Estimates, from a fitted model

For each compound: ML-estimated thermal conductivity κ [W m⁻¹ K⁻¹]; ML-estimated formation enthalpy per atom [eV per atom]; ML-estimated average atomic volume [Å³ per atom]; ML-estimated bulk modulus B [GPa]
Ba0.77La0.001F2.23 1.66 -3.36 15.95 54
Bi₂Li (Fd3̄m, #227) 26.2 -0.25 26.7 39.2
Pd₀.₉Ir₀.₁O₂ 12.5 -0.48 11.01 171
Al₂GeO₅ 8.5 -2.93 10.66 155
Bi₅O₁₂Yb₃ (Ia3̄d, #230) 2.12 -2.29 15.46 87
Ca₀.₉₈₄Mn₀.₀₂Mg₀.₉₈₂Fe₀.₀₁₁Zn₀.₀₀₃C₂O₆ (R3̄, #148) 5.7 -2.38 10.60 99
K2CaSe2O8 1.47 -1.78 15.52 37.1
Hg₀.₁₁Mn₀.₈₉Te 1.40 -0.50 27.0 35.4
Mg₂Se₄Sn 1.33 -1.01 25.0 42.9
Ga₀.₁In₀.₉P 16.4 -0.36 24.8 70
Rb₅Sb₃Si 0.67 -0.49 39.6 15.3
NaBi0.2Ga0.8Te2 0.52 -0.67 30.0 23.5
Br₃KSr 0.88 -2.31 35.3 18.3
Cu₃ScSe₄ 7.6 -0.70 20.9 60
EuNa₃P₂ 2.19 -0.83 24.0 32.4
CsCl0.04F0.96 0.75 -2.86 27.5 24.6